glassy Si0.89P0.11O0.2N1.24
functional: ML-r²SCAN+rVV10
remark: a learned potential made the glass
dens.: 3.01 g/cm³

MgZnW14 (space group I4/m), (101) face
functional: ML-DFT (r2SCAN)
electron work function: 4.19 eV

Cs3RbTc4Mo3WO28 (space group P-1)
functional: ML-r²SCAN+U
remark: without LO-TO splitting
maximum zone-center phonon frequency (no LO-TO splitting): 1017 cm-1

MgNiPt2O6 (space group R3)
functional: ML-r²SCAN+U and HSE06
ion-clamped dielectric constant: 6.07

Hf2PdSi2 (space group P4/mbm), (201) face
functional: ML-DFT (r2SCAN)
γ_surf: 1.81 J/m²

AcGeS3 (space group P21/c)
functional: ML-hybrid DFT (HSE06)
predicted energy band gap: 3.07 eV

Pt(111)/1L-MoSi2N4
functional: ML-r²SCAN+rVV10 with HSE06 band edges
remark: this method failed a lab check
Schottky barrier height for electrons: 1.39 eV

BaGe(PO4)2 (space group C2/m)
functional: ML-r²SCAN+U
mean linear CTE at room temperature: 9.3 ppm/°C

La2NiTiS5 (space group Cmc21)
functional: ML-DFT (r2SCAN)
formation energy per atom: -1.91 eV per atom

LiYTe2 (space group Fd-3m)
functional: ML-r²SCAN+rVV10
G: 23.4 GPa

largely disordered LiW on amorphous Al2O3
functional: ML-DFT (r2SCAN)
remark: a learned potential made the glass; this method failed a lab check
effective work function (EWF): 3.41 eV

Gd4RhCd (space group F-43m)
functional: ML-DFT (r2SCAN)
G: 25.5 GPa

ZnGaNH2 (space group P3m1)
functional: ML-DFT (r2SCAN)
formation energy per atom: -0.21 eV per atom

Cs3V2I9 (space group Cmc21)
functional: ML-r²SCAN+U+rVV10
predicted energy band gap: 0.72 eV

Ge(TeO3)2 (space group P21/c), hydrogen interstitial defect
functional: ML-DD-RSH-CAM
remark: further charges may be stable
E(0/-1) - E_VBM: 5.27 eV

CdGa2Ti2S (space group P63mc)
functional: ML-r²SCAN+rVV10
incompressibility: 98 GPa